| formula | space group | system | theory | remark | result |
|---|---|---|---|---|---|
| CsKCdPbI6 | P21 | - | ML-r2SCAN+rVV10 | - | electron effective mass 0.60 m_e |
| amorphous Hf40C26La22Al12 oxynitride with 40% N | - | - | ML-r2SCAN+rVV10 | a learned potential made the glass | Young's modulus 111 GPa |
| Ba₁₂SnBiPt₃O₁₉ | Pmmm, no. 47 | - | ML-r2SCAN | - | predicted band gap 0.00 eV |
| Lu5Si3 on 6H-SiC(000-1) | - | - | ML-r2SCAN with HSE06 band edges | this method failed a lab check | electron barrier 1.06 eV |
| PdGa2B6 | P6/mmm | - | ML-r2SCAN | - | bulk modulus 176 GPa |
| GaAs(110) [F4̄3m]/Y₃GaO₆(110) [Cmc2₁] | - | - | ML-r2SCAN+rVV10 with HSE06 band edges | - | valence offset (film less substrate) 2.88 eV |
| La₈Pd₉Se₁₂ | P1, no. 1 | - | ML-r2SCAN | - | hole mass 1.47 m_e |
| interface of Ge with HgZnSe (Hg content 31.25%) (substrate: InP(001)) | - | - | ML-HSE06 + SOC | this method failed a lab check | electron barrier from the first layer into the second -0.10 eV |
| Ba₃LaY₂Ag₉ | Fm3̄m, no. 225 | - | ML-r2SCAN | without LO-TO splitting | highest zone-center phonon 146 cm-1 |
| PbCO₃ (lead carbonate) | Pnma, no. 62 | Cu interstitial defect, under the most favorable growth conditions for the defect | ML-r2SCAN with HSE06 band edges | further charges may be stable | formation energy with Fermi level in mid gap 1.29 eV |
| melt-quenched amorphous HfO₂-SiO₂-ZrO₂ (19 mol% SiO₂ and 17 mol% ZrO₂, balance HfO₂) | - | - | ML-r2SCAN+rVV10 | a learned potential made the glass | density 7.43 g/cm³ |
| KGe₂Br₅ | Imm2, no. 44 | - | ML-r2SCAN | - | electronic permittivity by r2SCAN 5.24 |
| As₂O₅ (arsenic pentoxide) | P4₁2₁2, no. 92 | As-site Ge | ML-r2SCAN with HSE06 band edges | further charges may be stable | transition level above valence band (0/-1) 1.41 eV |
| amorphous Al37Hf30In23Y10 oxide | - | - | ML-r2SCAN | a learned potential made the glass | static dielectric constant 14.6 |
| interface of GaAs with Al₀.₈₁₂₅Ga₀.₁₈₇₅As₀.₃₇₅P₀.₆₂₅ (substrate: GaP(001)) | - | - | ML-HSE06 + SOC | this method failed a lab check | hole barrier from the first layer into the second 0.90 eV |
| LiTaSe2 | Cmcm | Se on Li's site | ML-r2SCAN+rVV10 with HSE06 band edges | further charges may be stable | transition level above valence band (0/-1) 0.58 eV |
| Cs₃GaTe₃ | C2/m, no. 12 | (010) surface | ML-r2SCAN+rVV10 | - | surface energy 0.21 J/m2 |
| amorphous Ni77Ga23 oxide | - | - | ML-r2SCAN with HSE06's shift | a learned potential made the glass; this method failed a lab check | predicted Tauc gap 3.64 eV |
| V5Cr4Ru | P4/mmm | (113) surface | ML-r2SCAN | - | surface energy 2.81 J/m2 |
| Mn3Al | Fm-3m | - | ML-r2SCAN | - | formation energy -0.16 eV/atom |
| Tl₂CeSe₃ | C2, no. 5 | Se-site Mg | ML-HSE06 | further charges may be stable | transition level above valence band (0/-1) 1.02 eV |
| melt-quenched amorphous Al₂O₃-SiO₂-Y₂O₃ (molar ratio 42.4:40:17.6) | - | - | ML-r2SCAN | a learned potential made the glass | predicted gap with tail states 4.44 eV |
| YGe₆Pt₂ | P31m, no. 157 | - | ML-r2SCAN | - | plasma frequency 3.64 eV |
| interface of GaAsSb (Sb content 12.5%) with In₀.₃₁₂₅Al₀.₆₈₇₅As₀.₃₇₅P₀.₆₂₅ (substrate: AlAs(001)) | - | - | ML-HSE06 + SOC | this method failed a lab check | electron barrier from the first layer into the second 0.17 eV |
| 2L-NiCl₂O₈ | - | - | ML-r2SCAN+rVV10 | this method failed a lab check | work of separation 0.186 J/m² |
| C₉H₈N₄ | P4₂/n, no. 86 | - | ML-r2SCAN+rVV10 | without LO-TO splitting | highest zone-center phonon 3262 cm-1 |
| GdCu₂O₄ | C2/c, no. 15 | - | ML-r2SCAN | - | mean linear thermal expansion at 300 K 7.0 ppm/K |
| Na₂YFe₄As₄ | I4/mmm, no. 139 | (102) surface | ML-r2SCAN | - | adsorption energy of O by r2SCAN -0.79 eV |
| amorphous Ta46Si47Y7 oxide | - | - | ML-r2SCAN | a learned potential made the glass | formation energy -2.99 eV/atom |
| BaMgF₄(010) [Cmc2₁]/AgAuF₄(100) [I4/mcm] | - | - | ML-r2SCAN+rVV10 with HSE06 band edges | - | valence offset (film less substrate) -2.15 eV |
| amorphous S72Ti28 oxide | - | - | an ML model of a learned potential | - | density 3.20 g/cm³ |
| Ca(111) [Fm3̄m]/Fe₂B(101) [I4/mcm] stack | - | - | ML-r2SCAN+rVV10 | this method failed a lab check | work of separation 2.31 J/m² |